Surrogate-model predictions for real and hypothetical materials (not calculations):

Within ML-DFT-r2SCAN, C15H13ClO5 (space group P-1) is found to have a hole polaron mass of 8.6 m_e.

triclinic AgZn$_{3}$AlS$_{5}$ (space group P1) was studied in ML-DFT-r2SCAN, where its hole polaron mass equals 1.49 m_e.

Within ML-DFT-r2SCAN, Hf4Al2Tl4Cu2Pd3S9 (space group P-1) is found to have a hole polaron mass of 1.24 m_e.

rhombohedral Bi$_{2}$Ba$_{3}$S$_{6}$ (space group R-3m) was studied in ML-r2SCAN+rVV10 and r2SCAN, where its hole polaron mass equals 1.54 m_e.

triclinic SiB$_{2}$As$_{8}$CS$_{8}$ (space group P-1) was studied in ML-r2SCAN+rVV10 and r2SCAN, where its hole polaron mass equals 2.01 m_e.

Within ML-DFT-r2SCAN, tetragonal SrCaZr$_{2}$N$_{4}$ (space group P4mm) is found to have a hole polaron mass of 1.19 m_e.

Ba2Mg6ZnTe9 (space group P21/c) was studied in ML-r2SCAN+rVV10 and r2SCAN, where its hole polaron mass equals 0.91 m_e.

orthorhombic BaGe$_{6}$OP$_{8}$ (space group Imm2) was studied in ML-DFT-r2SCAN, where its hole polaron mass equals 0.93 m_e.

Cs2Tm2Cd3HgS8 (space group P-1) was studied in ML-r2SCAN+rVV10 and r2SCAN, where its hole polaron mass equals 2.34 m_e.

Within ML-DFT-r2SCAN, rhombohedral Cu$_{6}$Zn$_{3}$P$_{4}$S$_{12}$ (space group R3) is found to have a hole polaron mass of 0.87 m_e.

Within ML-DFT-r2SCAN, monoclinic Sn(CO$_{3}$)$_{2}$ (space group P2$_{1}$/c) is found to have a hole polaron mass of 11.6 m_e.

Within ML-r2SCAN+rVV10 and r2SCAN, Mg2In2Te5 (space group P-3m1) is found to have a hole polaron mass of 1.71 m_e.

orthorhombic ZnNiPt$_{2}$O$_{6}$ (space group Cmmm) was studied in ML-r2SCAN+U, where its hole polaron mass equals 1.68 m_e.

NaGa2SiP2 (space group C2/m) was studied in ML-DFT-r2SCAN, where its hole polaron mass equals 0.63 m_e.

InAgGeS4 (space group #82) was studied in ML-DFT-r2SCAN, where its hole polaron mass equals 1.81 m_e.

monoclinic SrRhF$_{5}$ (space group P2$_{1}$/c) was studied in ML-DFT-r2SCAN, where its hole polaron mass equals 18.0 m_e.

rhombohedral HfSi$_{6}$Te$_{8}$ (space group R-3) was studied in ML-r2SCAN+rVV10 and r2SCAN, where its hole polaron mass equals 0.65 m_e.

orthorhombic La$_{3}$BiO$_{3}$N$_{2}$ (space group Pnma) was studied in ML-DFT-r2SCAN, where its hole polaron mass equals 3.8 m_e.

Within ML-DFT-r2SCAN, BaSiP2 (space group Cmce) is found to have a hole polaron mass of 0.78 m_e.

rhombohedral PdPt$_{3}$S$_{8}$ (space group R-3m) was studied in ML-r2SCAN+rVV10 and r2SCAN, where its hole polaron mass equals 1.75 m_e.

UBa2Na3Se6 (space group #12) was studied in ML-r2SCAN+rVV10 and r2SCAN, where its hole polaron mass equals 9.6 m_e.

tetragonal Tl$_{10}$Sn$_{3}$Ge$_{2}$Te$_{5}$ (space group I-42d) was studied in ML-r2SCAN+rVV10 and r2SCAN, where its hole polaron mass equals 0.38 m_e.

monoclinic La$_{3}$OPS$_{2}$ (space group C2/m) was studied in ML-DFT-r2SCAN, where its hole polaron mass equals 1.64 m_e.

Within ML-DFT-r2SCAN, monoclinic NaTe (space group P2$_{1}$/c) is found to have a hole polaron mass of 0.97 m_e.

rhombohedral MgBr$_{2}$ (space group R-3m) was studied in ML-r2SCAN+rVV10 and r2SCAN, where its hole polaron mass equals 3.38 m_e.

Within ML-r2SCAN+rVV10 and r2SCAN, monoclinic Ba$_{6}$Te$_{2}$Se$_{3}$S (space group C2/m) is found to have a hole polaron mass of 1.02 m_e.

trigonal SrCa$_{2}$S$_{3}$ (space group P-3m1) was studied in ML-r2SCAN+rVV10 and r2SCAN, where its hole polaron mass equals 1.13 m_e.

tetragonal Sr$_{4}$GeSe$_{5}$ (space group I4) was studied in ML-r2SCAN+rVV10 and r2SCAN, where its hole polaron mass equals 2.95 m_e.

monoclinic CaAs$_{2}$Se$_{4}$ (space group C2) was studied in ML-r2SCAN+rVV10 and r2SCAN, where its hole polaron mass equals 0.92 m_e.

Within ML-r2SCAN+rVV10 and r2SCAN, monoclinic SnSi$_{2}$Te$_{6}$ (space group P2$_{1}$) is found to have a hole polaron mass of 0.57 m_e.

tetragonal Ga$_{2}$Se$_{5}$ (space group I4/m) was studied in ML-r2SCAN+rVV10 and r2SCAN, where its hole polaron mass equals 0.86 m_e.

Within ML-r2SCAN+rVV10 and r2SCAN, tetragonal Ga$_{2}$SnTe (space group I-42d) is found to have a hole polaron mass of 0.247 m_e.